| Formula | Space group | Case | Theory | Phonon thermal conductivity of the isotopically pure crystal [W/mK] |
|---|---|---|---|---|
| AgRu(SeO4)2 | C2/m | at 300 K | ML-r2SCAN meta-GGA | 1.30 |
| monoclinic Bi1 La4 Lu1 O24 V6 | #5 | T/K = 300 | ML-r2SCAN meta-GGA | 1.44 |